The numbers that follow are not calculations or measurements: all are machine-learned estimates of what the specified method would give. Some random noise has been added.

Here the dopant segregation energy (positive if the dopant prefers the semiconductor interior to every interface site) for the Rh2Si (Co2Si type)/Si(111) interface with the W_i defect (remark: an idealized interface) is given by estimated r2SCAN as -2.65 eV.
In the case of the Zn-on-Si substitution in the interfacial region of Sc5Sn3/Si(001) (remark: an idealized interface), the segregation energy (negative when the best interface site is more stable than a site inside the semiconductor) from estimated r2SCAN is -2.37 eV.
Property: segregation energy (final minus initial energy as the dopant leaves the semiconductor interior for the best interface site); system: the Ni_i defect at an interface site in the HfRh/Si(111) stack (remark: an idealized interface); estimated r2SCAN value: -1.36 eV.
Evaluating the bulk-to-interface segregation energy for interstitial W placed at the Ta2Si-on-Si(001) interface (remark: an idealized interface) with estimated r2SCAN gives about -2.2 eV.
For the interface segregation energy (referenced to the dopant inside the semiconductor, negative if the best interface site attracts it) for a substitutional As atom at the interface of SiGe(110) with an overlayer of Cr (bcc) (remark: an idealized interface), the estimated r2SCAN value is -0.94 eV.
Within estimated r2SCAN, the energy of segregation (dopant at the optimal interface site minus dopant in the semiconductor) for a single As atom replacing Si at an interface site in the YGe (CrB type)/Si(001) stack (remark: an idealized interface) comes to -1.05 eV.
Within estimated r2SCAN, the segregation energy per dopant atom for one Bi atom in place of a host Si atom at the interface of Si(001) with an overlayer of amorphous ErLaO3 (remark: an idealized interface; a learned potential made the glass) comes to about -0.41 eV.
If you need the interfacial segregation energy (energy at the preferred interface site, taking the semiconductor interior as zero) for an extra W atom between lattice sites at the junction of ZrGe (FeB type) and Si(001) (remark: an idealized interface), estimated r2SCAN gives -2.74 eV.
